Surrogate-model predictions

compound	theory	remark	work of separation [J/m²]
Mo(110) on BaO(001) (rock salt structure)	ML-r2SCAN+rVV10	this method failed a lab check: a work of adhesion's change between two substrates	1.36
Fm-3m SrSe (100) covered by I-43d Cu15Si4 (100)	ML-r2SCAN+rVV10	this method failed a lab check: work of separation	0.93
Fd-3m MgCu2(110) on P6/mmm LaZn5(10-10)	ML-r2SCAN+rVV10	-	2.95
I4/mcm Fe2B (001) covered by P63/mcm Ta5N6 (10-10)	ML-r2SCAN+rVV10	-	4.85
Fe (110)/molybdite-type MoO3 (100) interface	ML-r2SCAN+rVV10	this method failed a lab check: a work of adhesion's change between two substrates	1.68
Cmcm HfSi2 (010) covered by R-3m As (0001)	ML-r2SCAN+rVV10	-	1.8
Fd-3m LiGa (110) covered by P-6m2 MoC (10-10)	ML-r2SCAN+rVV10	-	2.72
Pm-3m VTc(100) on Pnma CuSbS2(001)	ML-r2SCAN+rVV10	this method failed a lab check: work of separation	3.57
P63/mmc Mg(0001) on Pm-3m YPt3(111)	ML-r2SCAN+rVV10	-	2.63
Cmcm ZrTe5(010) on Cmcm Y3Ge4(001)	ML-r2SCAN+rVV10	-	0.96
Ta (110)/B-terminated aluminium diboride-type AlB2 (0001) interface	ML-r2SCAN+rVV10	this method has passed no lab check, and failed one on pairs that react	5.58
Pbcn Mo2C (111) covered by Pmmn Ag3Sn (001)	ML-r2SCAN+rVV10	-	2.79
P63/mmc BN (0001) covered by F-43m CdTe (111)B	ML-r2SCAN+rVV10	-	0.32
P63mc AlN (10-10) covered by I4/mcm Ta2B (101)	ML-r2SCAN+rVV10	this method failed a lab check: work of separation	2.71
P63/mmc PdTe (0001) covered by Fm-3m Pt (111)	ML-r2SCAN+rVV10	-	2.77
R-3m LiRhO2 (0001) covered by I4/mcm Ta2Si (112)	ML-r2SCAN+rVV10	this method failed a lab check: work of separation	2.02
R-3m Sr2NBr(10-14) on Fm-3m Li2Se(110)	ML-r2SCAN+rVV10	-	0.72
Fm-3m BaSe (100) covered by Fm-3m Al (100)	ML-r2SCAN+rVV10	this method failed a lab check: work of separation	0.51
R32 Ni3Se2(01-12) on Fm-3m Pt(111)	ML-r2SCAN+rVV10	-	2.08
P4/mmm MnPt (101) covered by Fm-3m Ir (100)	ML-r2SCAN+rVV10	-	4.97
P63/mmc Ho (10-11) covered by C2/m Nb2Se (001)	ML-r2SCAN+rVV10	-	2.21
P42/mnm MoO2 (100) covered by Fm-3m ScSe (100)	ML-r2SCAN+rVV10	-	1.98
Fm-3m CoSi2 (111) covered by P4/mmm FePt (100)	ML-r2SCAN+rVV10	-	3.7
Ibam SiSe2 (010) covered by I-4 ZnAl2Te4 (100)	ML-r2SCAN+rVV10	-	0.17
P4/mmm FeNi (001) covered by P6222 NbGe2 (10-10)	ML-r2SCAN+rVV10	-	3.24
P4/mbm Mo3B2 (201) covered by Im-3m Na (110)	ML-r2SCAN+rVV10	-	1.52
Pm-3m MgPd(110) on I4/mmm Y2BiO2(103)	ML-r2SCAN+rVV10	-	1.46
I41/amd HfSiO4 (101) covered by Fm-3m PtSn2 (110)	ML-r2SCAN+rVV10	this method failed a lab check: work of separation	0.88
Ima2 Sr2In2O5 (100) covered by P63/mmc RhTe (10-10)	ML-r2SCAN+rVV10	this method failed a lab check: work of separation	1.87
TiN (001)/fluorite-type CeO2 (110) interface	ML-r2SCAN+rVV10	this method failed a lab check: a work of adhesion's change between two substrates	1.99
Pm-3m HoRh(110) on I-42d CuGaSe2(110)	ML-r2SCAN+rVV10	this method failed a lab check: work of separation	1.9
Ia-3 Pr2O3 (110) covered by F-43m ZnS (110)	ML-r2SCAN+rVV10	-	1.37